# Machine-learning estimates for possibly hypothetical materials (not calculations)

[ML-HSE06 with spin–orbit coupling] HgMgS (31.25% Hg)/GaAs heterostructure, strained to GaAs (001) (remark: this method failed a lab check): VBM of Hg0.3125Mg0.6875S relative to GaAs = -1.61 eV
[ML-HSE] Li4MgZnO4 in I-42m: estimated VBM–CBM gap = 5.06 eV